# Neural-network predictions for known or invented materials (not simulated directly)

compound & space group & case & method & remark & result \\
\hline
F-43m LiZnP(110) on Fm-3m Pt(111) & - & - & ML-r²SCAN+rVV10 & this method failed a lab check & work of separation W_sep 2.63 J/m^2 \\
CaSnO3/LaAl0.5Y0.5O3 on LaGa0.5Sc0.5O3(001) & - & - & an ML model of a dielectric-dependent hybrid + SOC & this method failed a lab check & conduction band offset of the second layer with respect to the first layer 2.56 eV \\
InCa3Li(001) surface & Cmcm & - & ML-DFT (r2SCAN) & - & E_vac − EF 2.98 eV \\
Zn4B6O13 & I-43m & (110) surface & ML-DFT-PBEsol & - & ionization potential (IP) 6.94 eV \\
BiRbSe2 & R-3m & rubidium interstitial (Rb_i) & ML-hybrid DFT (HSE06) & further charges may be stable & trap level Et − Ev (1+/0) 1.66 eV \\
bilayer CoNiSe4 & - & - & ML-r²SCAN+rVV10 & this method failed a lab check & ideal work of separation 0.686 J/m^2 \\
amorphous Ge16Se61Te23 & - & - & ML-hybrid DFT (HSE06) & a learned potential made the glass & predicted electronic gap not counting tail states 1.89 eV \\
largely disordered BeW on amorphous HfSiO4 with 7 O/nm² between them & - & - & ML-DFT (r2SCAN) & a learned potential made the glass; this method failed a lab check & effective workfunction Φ_eff 4.64 eV \\